Rough figures, taken from calculations and perturbed at random

HfZrO4 (Pc), nearest-neighbor pair of magnesium in place of one hafnium atom and lanthanum replacing a hafnium atom, an ordered alloy | approximate HSE06 | E(0/-1) − E_VBM: 0.65 eV
ferroelectric orthorhombic HfO2, extra, interstitial H atom beside C in place of one O atom | approximate HSE06 | complex binding energy, C_O(-2) + H_i(-1) → C_O–H_i(-3): -0.14 eV
β-Si3N4 (P63/m), B_Si substitutional defect and B on the Si sublattice side by side | approximate HSE06 (remark: the host may rearrange around B_Si–B_Si(0)) | stabilization energy of the pair in B_Si(0) + B_Si(0) → B_Si–B_Si(0): 0.89 eV
bixbyite Sc2O3, complex of zirconium replacing a scandium atom and an oxygen vacancy | approximate HSE06 (remark: at or just beyond a band edge in HSE06) | ε(-2/-3) referenced to the valence band edge: 6.3 eV
β-Ga2O3, Li on Ga's site next to a vacancy of O | approximate HSE06 | binding energy with pair and constituents neutral: 4.94 eV
α-GaN, Li_Ga-Sn_Ga pair | approximate HSE06 | association energy for Li_Ga(-1) + Sn_Ga(+1) → Li_Ga–Sn_Ga(0): 0.64 eV
diamond cubic Si (Fd-3m), Ga on Si's site next to Te on Si's site | approximate HSE06 | binding energy (positive if they attract) (Ga_Si(-1) + Te_Si(+2) → Ga_Si–Te_Si(+1)): 1.07 eV
wurtzite AlN, substitutional yttrium on the aluminum sublattice paired with zinc substituting for aluminum | approximate HSE06 | binding energy (positive if they attract) (Y_Al(0) + Zn_Al(0) → Y_Al–Zn_Al(0)): -0.09 eV
ZnTe (F-43m), Br migration by the interstitial mechanism, zinc-blende, charge +1 | approximate HSE06 (remark: The final single points moved r2SCAN's barrier by -0.15 eV, so it depends on the k-points, or on which electronic state a run finds) | energy barrier for diffusion (excluding formation) (in all three dimensions): 0.36 eV
bixbyite Y2O3, Ge on Y's site next to a vacancy of O | approximate HSE06 | ε(+3/+1) referenced to the valence band edge: 2.71 eV
monoclinic ZrO2, lanthanum replacing a zirconium atom paired with a H_i interstitial | approximate HSE06 | +1/0 ionization level above the VBM: 0.39 eV
InP (F-43m), F atom at an interstitial site, q = -1, zinc-blende | approximate HSE06 | hopping barrier for long-range diffusion (in all three dimensions): 1.11 eV
α-quartz GeO2 (P3121), P on Ge's site | approximate HSE06 (remark: the host may rearrange around P_Ge(-1)) | CBM-referenced depth of ε(+1/-1): 0.24 eV
diamond (C), N_C-C_i pair | approximate HSE06 | binding energy (attraction positive) for N_C(0) + C_i(-1) → N_C–C_i(-1): 5.94 eV
h-BN (P63/mmc), complex of carbon on the boron site and carbon in place of one boron atom | approximate HSE06 | binding energy of the neutral pair: 0.36 eV
bulk 2H-WS2, N_S-V_W complex | approximate HSE06 | E_B (neutral): 0.29 eV
α-Al2O3, Ge-on-Al substitution immediately neighbouring C occupying one O site | approximate HSE06 (remark: C_O–Ge_Al(+4) may not be converged; C_O–Ge_Al(+3) has rearranged away from the named sites; the host may rearrange around C_O–Ge_Al(+4)) | transition level above valence band (+4/+3): 0.93 eV
4H-SiC, interstitial O with interstitial C as its nearest neighbour | approximate HSE06 | energy lowering upon pairing, C_i(-1) + O_i(0) → C_i–O_i(-1): 2.45 eV
sinoite (Si2N2O), substitutional C on the N site with an empty N lattice site as its nearest neighbour | approximate HSE06 (remark: C_N–v_N can rearrange into a lower defect; at or just beyond a band edge in HSE06) | -2/-3 ionization level above the VBM: 7.01 eV
Nb, Ru_Nb bound to a nearest-neighbour Nb vacancy, bcc | approximate r2SCAN | hopping barrier for long-range diffusion (in all three dimensions): 1.6 eV
CdTe (F-43m), vacancy-mediated aluminum diffusion, zinc-blende, on Cd's site, paired with a vacancy of Cd, charge -1 | approximate r2SCAN | migration barrier (in all three dimensions): 1.23 eV
A-type La2O3, F on O's site next to a vacancy of La | approximate HSE06 (remark: F_O–v_La can rearrange into a lower defect) | binding energy for E_F pinned at the conduction band's bottom: 0.5 eV
zinc-blende GaP (F-43m), O_P-O_P complex | approximate HSE06 (remark: the host may rearrange around O_P–O_P(0)) | binding energy (positive if they attract) (between neutral defects): 1.43 eV
zinc-blende GaAs, In_Ga substitutional defect in the first coordination shell of the As_Ga substitutional defect | approximate HSE06 | association energy for As_Ga(+2) + In_Ga(0) → As_Ga–In_Ga(+2): -0.25 eV
α-quartz SiO2, Pd interstitial [0] | approximate HSE06 | migration barrier (along [0 0 1]): 0.2 eV
wurtzite ZnO, Cu in place of one Zn atom paired with an extra, interstitial H atom | approximate HSE06 | thermodynamic charge transition level (+1/0) from the valence band: 1.83 eV
hafnon (HfSiO4), nearest-neighbor pair of Y substituting for Hf and substitutional P on the Si sublattice | approximate HSE06 (remark: some electrons of P_Si–Y_Hf(-4) may be the host's own; P_Si–Y_Hf(-4) may not be converged) | distance of the -2/-4 level below the conduction band: 0.52 eV